All results below come from a machine-learned surrogate that estimates what the named method would give; none is a calculation or measurement. Some random noise has been added.

This section concerns C on Ge's site next to Se on Ge's site in diamond-cubic Ge (Fd-3m), whose binding energy Eb (neutral pair from neutral constituents, energy cost of separating the pair) in surrogate HSE06 is 0.6 eV.
For an interface holding chlorine at a dose of 1.0e15 cm^-2 between platinum(001) and antifluorite-structured lithium oxide (110) (remark: not checked against measurements), surrogate r2SCAN gives the separation energy per unit area (after relaxation, impurity kept on the side that minimizes the energy) as about 0.25 J m-2.
According to surrogate r2SCAN, the interface segregation energy (lowest-energy interface site minus semiconductor bulk site) for bismuth on a host lattice site at the silicon(111) face beneath a layer of zirconium monogermanide (FeB type) (remark: an idealized interface) equals -1.2 eV.
The surrogate HSE06 data give the E_b (neutral pair from neutral constituents, isolated defects minus complex) for a defect pair of substitutional Ba and interstitial B (Ba_Ge–B_i) in germanium (Ge) as 2.7 eV.
We report the surrogate r2SCAN minimum segregation energy (interface minus semiconductor interior, at the most favourable site) for the indium-on-Ge substitution sitting between the gold (fcc) film and the germanium(110) surface (remark: an idealized interface) as about -0.7 eV.
The value we adopt for the surrogate r2SCAN interface segregation energy (referenced to the dopant inside the semiconductor, negative if the best interface site attracts it) of one zinc atom in an interstitial position located at the germanium(001)/amorphous Lu0.8Nb0.2O1.7 boundary (remark: an idealized interface; a learned potential made the glass) is about -2.57 eV.
[surrogate HSE06] The binding energy (neutral defects, energy cost of separating the pair) for silver replacing boron neighboring antimony replacing boron in hexagonal boron nitride is 3.84 eV.
This section concerns aluminum on the Si sublattice at the interface between yttrium monotelluride (relaxed from COD 9008769) and silicon(111) (remark: an idealized interface), whose segregation energy (energy change on moving the dopant from inside the semiconductor to its most stable interface site) in surrogate r2SCAN is -1.2 eV.
In the surrogate HSE06 description of the S–Ru complex (S_O–Ru_i) in anatase titania (#141), the Eb (neutral pair from neutral constituents, energy released on pairing) is 0.7 eV.
Q: What is the surrogate HSE06 binding energy (positive if they attract) (between neutral defects) for a vacant Ge site complexed with a vanadium dopant on a Si site in zinc blende SiGe (F-43m, No. 216, ordered alloy)? A: 2.3 eV.
As for one phosphorus atom in place of a host Si atom sitting between the zinc film and the silicon(110) surface (remark: an idealized interface), the segregation energy (best interface site versus semiconductor bulk, negative values favour pile-up) with surrogate r2SCAN comes out at about -0.94 eV.
For reference, the surrogate HSE06 binding energy (positive if bound) for neutral pair from neutral constituents for the (In_Y–H_O) defect complex in cubic yttrium oxide (#206) is 0.3 eV.
Note on the interface between silver(111) and SrO-terminated cubic perovskite-structured strontium titanate (001) containing fluorine at 0.75 monolayer coverage (remark: this method failed a lab check: a work of adhesion's change between two substrates): relaxed film-substrate work of separation with surrogate r²SCAN+rVV10 is 1.75 J m-2.
